Surrogate-model predictions

surrogate HSE06 gives the Nᵢ-Nb_Ga complex in hexagonal GaN an E_bind (neutral defects, energy cost of separating the pair) of 2.04 eV. ML-predicted HSE06 gives Lu on Hf's site next to interstitial K in HfO2 [Pca21] an E_bind ((Lu_Hf–Kᵢ)• formed from Lu_Hf× + Kᵢ•, energy cost of separating the pair) of 0.18 eV. ML-HSE06 predicts that the Siᵢ-Bi_C complex in 4H-SiC [P6₃mc, hexagonal] has an E_bind ((Bi_C–Siᵢ)′ formed from Bi_C′ + Siᵢ×, energy cost of separating the pair) of 1.25 eV. ML-estimated HSE06 predicts that the N_S-Al_Mo complex in 2H-MoS₂ [P6₃/mmc, hexagonal] has an E_bind ((Al_Mo–N_S)′ formed from Al_Mo′ + N_S×, energy cost of separating the pair) of 0.28 eV.